* tetragonal ordered CaS0.2Se0.8 [I4/m]: ML-r²SCAN+rVV10 bulk modulus 56 GPa
* rhombohedral Ca4TePo3 [R-3m]: ML-r2SCAN bulk modulus 35.6 GPa
* hexagonal Mg14NiBi [P-6m2]: ML-r2SCAN bulk modulus 43.5 GPa
* monoclinic Pb3(PO4)2 [C2/c]: ML-r2SCAN bulk modulus 44.9 GPa